Surrogate-model predictions

ML-r²SCAN+rVV10 run on TiSi₂(010) [Cmcm]/α-MoB(001) stack finished: work of separation = 4.18 J/m²
ML-r²SCAN+rVV10 run on cubic ScSb(100)/orthorhombic Sr₂Nb₂O₇(010) stack (remark: this method failed a lab check: work of separation) finished: work of separation = 0.52 J/m²
ML-r²SCAN+rVV10 run on Ce(111) deposited on Mo-terminated Mo₂B(001) (CuAl2 structure) (remark: this method has passed no lab check, and failed one on pairs that react) finished: work of separation = 3.69 J/m²
ML-r²SCAN+rVV10 run on 1T-PdTe₂(0001)/trigonal Li₂CeN₂(0001) stack (remark: this method failed a lab check: work of separation) finished: work of separation = 0.7 J/m²
ML-r²SCAN+rVV10 run on orthorhombic HfSi(001)/β-KBiS₂(11-20) stack (remark: this method failed a lab check: work of separation) finished: work of separation = 1.19 J/m²
ML-r²SCAN+rVV10 run on cubic Yb(110)/tetragonal NbAs(001) stack finished: work of separation = 2.48 J/m²
ML-r²SCAN+rVV10 run on orthorhombic Hf₃AlN(001)/A15 Cr₃Si(110) stack finished: work of separation = 4.55 J/m²
ML-r²SCAN+rVV10 run on orthorhombic Ru₅Si₃(010)/cubic SiC₂N₄(110) stack (remark: this method failed a lab check: work of separation) finished: work of separation = 0.95 J/m²
ML-r²SCAN+rVV10 run on cubic GeTe(100)/hexagonal SrCuAs(10-10) stack finished: work of separation = 0.98 J/m²
ML-r²SCAN+rVV10 run on cubic ZrIr₃(100)/orthorhombic CaTiO₃(010) stack (remark: this method failed a lab check: work of separation) finished: work of separation = 2.93 J/m²
ML-r²SCAN+rVV10 run on Ir(001) deposited on MoO₃(100) (molybdite structure) (remark: this method failed a lab check: a work of adhesion's change between two substrates) finished: work of separation = 1.18 J/m²
ML-r²SCAN+rVV10 run on Heusler Co₂FeSi(111)/tetragonal K₂MgH₄(001) stack (remark: this method failed a lab check: work of separation) finished: work of separation = 0.84 J/m²
ML-r²SCAN+rVV10 run on cubic RuAl(110)/hexagonal Ti(10-10) stack finished: work of separation = 4.79 J/m²
ML-r²SCAN+rVV10 run on monoclinic HfZrO₄(001) [ferroelectric hafnia (100)]/rhombohedral MgPdF₆(01-12) stack finished: work of separation = 1.47 J/m²
ML-r²SCAN+rVV10 run on hexagonal AlB₂(0001)/α-Ga(001) stack finished: work of separation = 1.43 J/m²
ML-r²SCAN+rVV10 run on tetragonal Ta₂Ni(101)/α-Pt₂Si(100) stack finished: work of separation = 4.59 J/m²